compound & symmetry & method & plasma energy [eV] \\
\hline
Y$_{4}$AlSnPd$_{2}$ & Amm2 & ML-r2SCAN & 2.69 \\
CaPtGeSi2 & I4mm & ML-r2SCAN & 4.76 \\
Ca$_{6}$MgAg$_{5}$ & P2/m & ML-r2SCAN & 5.19 \\
LaRhZn$_{3}$ & P2$_{1}$/m & ML-r2SCAN & 3.53 \\